Surrogate-model predictions

With ML-estimated HSE06, we obtain for the P_As-Na_i complex in In0.5Ga0.5As, with In and Ga in alternate (001) planes (the real alloy is mostly random) a stabilization energy of the pair in P_As(0) + Na_i(+1) → P_As–Na_i(+1) of -0.04 eV.
Calculations on a complex of substitutional indium on the silicon sublattice and substitutional titanium on the zirconium sublattice in ZrSiO4 (I41/amd) with ML-predicted HSE06 yield a binding energy for all-neutral constituents of 0.45 eV.
With ML-predicted HSE06, we obtain for the first-neighbour pair formed by S occupying one O site and a single Sc atom replacing Hf in HfO2 (Pca21) a binding energy of the -3 complex of 0.1 eV.
Calculations on Mg at a site normally held by Al next to Mg at a site normally held by Al in θ-Al2O3 with ML-predicted HSE06 yield a pair binding energy (Mg_Al(0) + Mg_Al(+1) → Mg_Al–Mg_Al(+1)) of 0.46 eV.
With ML-predicted HSE06, we obtain for the Na_i defect as a nearest neighbour of substitutional O on the N site in wurtzite AlN a binding energy (positive if they attract) (O_N(+1) + Na_i(+1) → O_N–Na_i(+2)) of -0.67 eV.
With estimated HSE06, we obtain for a nearest-neighbor pair of tantalum replacing a boron atom and oxygen on the nitrogen site in bulk hexagonal BN a binding energy of the pair in charge state -2 of 3.67 eV.
Calculations on B in place of one Ge atom next to a Co_i interstitial in diamond-cubic Ge (Fd-3m) with ML-estimated HSE06 yield a neutral-state association energy of 1.14 eV.
With ML-predicted HSE06, we obtain for Li occupying one Mo site paired with one Na atom in place of a host Mo atom at nearest-neighbour distance in 2H-MoS2 (P63/mmc) a complex binding energy, Li_Mo(0) + Na_Mo(-1) → Li_Mo–Na_Mo(-1) of 1.92 eV.
With ML-predicted HSE06, we obtain for a complex of indium at an oxygen site and scandium in place of one indium atom in InGaZnO4 (P2/m) (an ordered alloy) a binding energy (positive if they attract) (In_O(+1) + Sc_In(0) → In_O–Sc_In(+1)) of 0.41 eV.
Calculations on a vacancy of Sc next to interstitial vanadium (V, which isn't a vacancy) in cubic Sc2O3 (Ia-3) with ML-hybrid DFT (HSE06) yield a complex binding energy (Fermi energy at the conduction band edge, > 0 is attractive) of 0.88 eV.
With surrogate HSE06, we obtain for a complex of Sr on the Ce site and a Li_i interstitial in cubic CeO2 a binding energy (positive if they attract) (Sr_Ce(0) + Li_i(+1) → Sr_Ce–Li_i(+1)) of 0.41 eV.
With ML-HSE06, we obtain for interstitial Cl beside a V_O vacancy in wurtzite BeO a binding energy (positive if they attract) (between neutral defects) of 2.65 eV.